Properties predicted by machine learning (not first-principles results).

[ML-r²SCAN+rVV10] C5H13ClO [P2/c, monoclinic]: predicted energy gap = 6.25 eV
[ML-r2SCAN meta-GGA] Y2TaRu5B2 [P4/mbm]: formation energy from the elements = -0.52 eV/atom
[ML-r²SCAN+rVV10 with HSE06 band edges] S4Tl2Zn3 [Ibam, orthorhombic], Tl_Zn, in the growth limit that most favours this defect (remark: further charges may be stable): defect formation energy E^f for a mid-gap Fermi level = 0.69 eV
[ML-r²SCAN+U] Sr4CrMoO8 [P-1]: effective mass of holes = 3.9 m_0
[ML-r2SCAN meta-GGA] Ge3W2O12 [P1], (10-1) surface: γ_surf = 0.80 J m⁻²
[ML-r²SCAN+rVV10] C5H7ClNO4VBa [P2_1/c, monoclinic]: formation energy from the elements = -0.99 eV/atom
[ML-HSE06 hybrid DFT] HMgO9Tb2V2 [P2_1/m, monoclinic]: ε_inf = 3.79
[ML-r2SCAN meta-GGA] Sr in Ti at 650 K: segregation free energy at grain boundaries (ΔF_seg) = -0.48 eV
[ML-r²SCAN+rVV10] Mg2Ag5Zn5 [C2/m], neutral Mg vacancy, Mg-rich: energy of formation = 1.03 eV
[ML-r²SCAN+rVV10] monolayer Bi2Se3 on Rh(111): unrelaxed work of separation W_sep = 1.67 J m⁻²
[ML-r²SCAN with HSE06's shift] amorphous arsenic-selenium-sulfur (31 at.% As, 55 at.% Se and 14 at.% S) (remark: a learned potential made the glass; this method failed a lab check): predicted Tauc optical gap = 1.62 eV
[ML-r²SCAN+rVV10] ordered La2NpI0.5Cl8.5 [P-42_1c, tetragonal]: conduction-band effective mass = 37 m_0